Estimates for ideal, clean interfaces

Crystal & Theory & Remark & Result \\
\hline
film of cubic FeNi3(111) on cubic germanium telluride (111) & surrogate r²SCAN+rVV10 & this method failed a lab check: work of separation & separation work 1.61 J/m2 \\
Pt3Sn(111) on TiSi(001) (FeB structure) & surrogate r²SCAN+rVV10 & this method has passed no lab check, and failed one on pairs that react & ideal work of separation (W_sep) 3.54 J/m2 \\
film of β-Mg2Si(111) on rhombohedral nickel titanate (0001) & surrogate r²SCAN+rVV10 & - & separation work 2.12 J/m2 \\
film of tetragonal titanium trialuminide (001) on chalcopyrite magnesium germanium arsenide (001) & surrogate r²SCAN+rVV10 & this method failed a lab check: work of separation & separation work 2.28 J/m2 \\